Surrogate-model predictions

Task: estimate the ML-HSE06 result for a nearest-neighbor pair of a Se_N substitution and Al replacing a B atom in hexagonal BN (remark: shallow levels aren't counted).
Answer: ε(0/-1) referenced to the valence band edge 3.7 eV

Task: estimate the ML-HSE06 result for a complex of the Zr_Si substitutional defect and substitutional Al on the Si site at nearest-neighbour separation in orthorhombic Si2N2O (remark: shallow levels aren't counted).
Answer: transition level above valence band (+1/0) 0.11 eV

Q: What does surrogate HSE06 give for the Cr_i defect with the Se-on-Si substitution as its nearest neighbour in 4H-SiC (remark: shallow levels aren't counted)?
A: The transition level above valence band (+3/+2) is 0.71 eV.

Task: estimate the ML-estimated HSE06 result for a nearest-neighbor pair of a Na_i interstitial and substitutional fluorine on the oxygen sublattice in A-La2O3 (remark: shallow levels aren't counted).
Answer: thermodynamic 0/-2 level above the valence band 5.16 eV

Task: estimate the surrogate HSE06 result for In on Zr's site next to interstitial H in monoclinic ZrO2 (P21/c) (remark: shallow levels aren't counted).
Answer: transition level for +1/0 relative to the VBM 0.38 eV

Q: What does surrogate HSE06 give for an interstitial O atom paired with Ba at a site normally held by Hf at nearest-neighbour distance in monoclinic HfO2 (remark: shallow levels aren't counted)?
A: The +1/0 level relative to the VBM is 0.84 eV.

Task: estimate the ML-predicted HSE06 result for the nearest-neighbour pair of a single Nb atom replacing Ti and a single Se atom replacing O in anatase TiO2 (remark: shallow levels aren't counted).
Answer: transition level above valence band (+8/+7) 0.44 eV

Q: What does ML-predicted HSE06 give for As substituting for O and As on the Si sublattice on neighbouring sites in alpha-quartz SiO2 (P3221) (remark: shallow levels aren't counted)?
A: The energy of the +1/0 transition above the valence band top is 2.42 eV.

Task: estimate the ML-HSE06 result for the Cl_i defect and a single Ga interstitial side by side in zinc-blende GaAs (remark: shallow levels aren't counted).
Answer: +2/0 level relative to the VBM 0.67 eV

Task: estimate the ML-HSE06 result for a complex of Ag in place of one Al atom and Fe at an Al site in alpha-Al2O3 (R-3c) (remark: shallow levels aren't counted).
Answer: +2/+1 level relative to the VBM 0.36 eV

Task: estimate the estimated hybrid DFT (HSE06) result for Te on Si's site next to interstitial vanadium (V, which isn't a vacancy) in diamond cubic Si (Fd-3m) (remark: shallow levels aren't counted).
Answer: transition level above valence band (+2/+1) 0.3 eV

Task: estimate the surrogate HSE06 result for the complex formed by O-site S and interstitial vanadium in wurtzite ZnO (No. 186) (remark: shallow levels aren't counted).
Answer: (2+/+) charge transition level above the VBM 1.91 eV

Q: What does estimated HSE06 give for the Fe interstitial adjacent to interstitial Cu in quartz-type GeO2 (remark: shallow levels aren't counted)?
A: The ε(+2/+1) above the valence band maximum is 2.88 eV.

Task: estimate the ML-HSE06 result for the Ge_In-Li_Zn complex in crystalline InGaZnO4, with Ga and Zn ordered in rows (remark: shallow levels aren't counted).
Answer: thermodynamic +1/0 level above the valence band 0.33 eV

Q: What does estimated HSE06 give for Na on Ga's site next to interstitial Li in β-Ga2O3 (remark: shallow levels aren't counted)?
A: The +2/+1 thermodynamic level (from VBM) is 0.32 eV.

Q: What does surrogate HSE06 give for one O atom in place of a host Se atom immediately neighbouring substitutional Ca on the W site in 2H-WSe2 (P63/mmc) (remark: shallow levels aren't counted)?
A: The thermodynamic charge transition level (-2/-3) from the valence band is 1.2 eV.